Estimates, from a fitted model

Columns: ML-estimated formation enthalpy [eV/atom]; ML-estimated volume per atom [Å³ per atom]
UAg2O4 -1.97, 14.49
ThFe -0.11, 21.6
Th$_{2}$Si -0.62, 27.0
Rb2NaPuCl6 (Fm-3m) -2.34, 31.1
In$_{14}$Pd$_{6}$UYb$_{2}$ -0.54, 21.2
UScTe -0.88, 25.5
PaAu -0.48, 22.1
Mg$_{3}$U$_{2}$ 0.04, 24.2
Pu$_{3}$Se$_{5}$ (No. 62) -1.88, 24.4
UTeO$_{6}$ (No. 14) -2.20, 14.84
Cs2NaPuI6 -1.62, 46.1